Estimates only: a machine-learned model predicted what each named method would give, and no value below is a calculation or measurement. Some random noise has been added.

The estimated DFT-HSE06 binding energy of the complex (> 0 is attractive) for neutral defects for the Sb_Si-Ru_Ge associate in zinc blende SiGe (an ordered alloy) is about 1.39 eV.
This section concerns the Ge_Sc–Re_Sc center in cubic scandium(III) oxide (Ia-3, no. 206), whose binding energy (neutral pair from neutral constituents, > 0 is attractive) in estimated DFT-HSE06 is 0.1 eV.
As for tin on the Si sublattice at the boundary between Si (111) and a film of Y3Ge5 (remark: an idealized interface), the interface segregation energy with estimated DFT-r2SCAN comes out at -0.2 eV.
Estimated DFT-r2SCAN puts the segregation energy for substitutional beryllium at the interface of Si (100) with an overlayer of HfGe (remark: an idealized interface) at -2.2 eV.
Method: estimated DFT-HSE06; property: binding energy for neutral defects (energy cost of separating the pair); structure: a pair made of Ga on the Si site and B in an interstitial position in zinc-blende SiGe (No. 216, chemically ordered alloy); value: 1.3 eV.
[estimated DFT-HSE06] The interstitial detachment energy (cost of moving the added interstitial far from the cluster, all species neutral) for nickel at an interstitial site trapped by the P4V cluster in diamond-cubic Ge (Fd-3m) is about 3.73 eV.
Our estimated DFT-HSE06 estimate of the binding energy (positive if they attract) (between neutral defects) for an interstitial F atom complexed with a Br-for-O substitution in α-tin monoxide (#129) is 0.7 eV.
We report the estimated DFT-HSE06 binding energy of the complex for neutral pair from neutral constituents (energy cost of separating the pair) for Mo in an interstitial position complexed with Na on the Al site in AlAs as 2.2 eV.
For the work of separation after relaxation for Ir (001) on Y2O3 (110) with fluorine impurities at 5.1e14 cm⁻² between them (remark: not checked against measurements), the estimated DFT-r2SCAN value is about 1.8 J m-2.
We consider Cd (0001) deposited over fluorine at a dose of 1.3e15 cm^-2 on ZrC (001) (remark: this method has passed no lab check, and failed one on pairs that react), for which the estimated r2SCAN+rVV10 work of separation after relaxation is about 1.54 J m-2.
Based on estimated r2SCAN+rVV10, the interfacial work of separation (both surfaces relaxed, impurity retained by the one that binds it more strongly) for the Au (001)/SnO2 (100) interface with 1.2e15 fluorine atoms per square centimetre (remark: this method failed a lab check: a work of adhesion's change between two substrates) is estimated at 1.3 J m-2.
Turning to an interstitial zinc atom trapped by a complex of one vacancy and four Se on adjoining lattice sites in α-Ge (remark: all defects neutral), the estimated DFT-HSE06 interstitial trapping energy amounts to 1.64 eV.
Question: For a nearest-neighbor Sb<sub>Ge</sub>–Pt<sub>Ge</sub> pair in Ge (germanium), what is the complex binding energy for neutral pair from neutral constituents (energy released on pairing) in estimated DFT-HSE06? Answer: 1.53 eV.
We consider Cu on Si's site next to Ga on Ge's site in zinc-blende SiGe (F-43m, an ordered alloy), for which the estimated DFT-HSE06 Eb (energy cost of separating the pair) for neutral pair from neutral constituents is 0.38 eV.
Estimated r2SCAN+rVV10 puts the work of separation (relaxed, with the impurity staying on whichever surface gives the lower energy) for Sn (100) on TaC (001) with nitrogen at 3.7 atoms per nm² trapped beneath the film (remark: this method has passed no lab check, and failed one on pairs that react) at 1.1 J m-2.
What does estimated DFT-HSE06 give for the E_bind (positive means attraction) for neutral defects of the (Na_{i} + In_{Ge}) complex in α-germanium? 1.15 eV.
With estimated DFT-r2SCAN, the separation energy per unit area (after relaxation, impurity kept on the side that minimizes the energy) for an interface holding 5.8 atoms of hydrogen per square nanometre between Ag (111) and C49-structured TiSi2 (111) (remark: not checked against measurements) is about 1.26 J m-2.
